Estimates, from a fitted model

ML-estimated static relative permittivity:
Sr0.08Ca0.92MnO3 = 40
Bi0.7O4VYb0.3 = 24
lithium chlorate (LiClO3) = 5.7
MgNi3O4 = 10
CrAg3IO4 = 11
YPr3Sr4O10 = 22
PbGeZrO6 = 21
SiTe0.8O0.2 = 14
CaAlRuS5H = 12